Estimated by a model fitted to DFT

Q: What does ML-estimated HSE give for the (V_Ge–Mn_Si) defect complex in zinc-blende SiGe (space group F-43m) (ordered mixed crystal) (remark: shallow levels aren't counted)?
A: The E(0/-) - E_VBM is 0.22 eV.

Q: What does surrogate HSE give for C on B's site next to La on B's site in h-BN (space group P63/mmc) (remark: shallow levels aren't counted)?
A: The E(-/2-) - E_VBM is 5.51 eV.